Estimated by a model fitted to DFT

Ir2Si (001) [Pnma] on AlTi4N3 (0001) [P63/mmc] / ML-r2SCAN+rVV10 / work of separation 5.55 J/m²
Zr3Te (100) [I-4] on YB2 (11-20) [P6/mmm] / ML-r2SCAN+rVV10 / work of separation 3.19 J/m²
Th (111) [Fm-3m] on CaBr2 (110) [Pnnm] / ML-r2SCAN+rVV10 (remark: this method failed a lab check: work of separation) / work of separation 0.47 J/m²
Im-3m Ta(110) on Pm-3m CsAu(100) / ML-r2SCAN+rVV10 (remark: this method failed a lab check: work of separation) / work of separation 1.56 J/m²
Ag (110) [Fm-3m] on Zr5Al3C (10-10) [P63/mcm] / ML-r2SCAN+rVV10 / work of separation 2.52 J/m²
Pd2Ge (10-10) [P-62m] on Mo3Si (100) [Pm-3n] / ML-r2SCAN+rVV10 / work of separation 4.08 J/m²
P63/mmc Ti(0001) on Im-3m Na(100) / ML-r2SCAN+rVV10 / work of separation 1.18 J/m²
Ba5Ta4O15 (0001) [P-3m1] on LaGaO3 (110) [Pnma] / ML-r2SCAN+rVV10 / work of separation 1.11 J/m²
Li (110) [Im-3m] on SnNb2O6 (001) [C2/c] / ML-r2SCAN+rVV10 (remark: this method failed a lab check: work of separation) / work of separation 1.97 J/m²
MgSiN2 (010) [Pna21] on CaSnO3 (0001) [R-3] / ML-r2SCAN+rVV10 / work of separation 1.39 J/m²
YGe (111) [Cmcm] on ZrTe2 (0001) [P-3m1] / ML-r2SCAN+rVV10 / work of separation 0.78 J/m²
I4/m CsAgO(110) on Cmcm Sr3Sn2O7(100) / ML-r2SCAN+rVV10 / work of separation 0.44 J/m²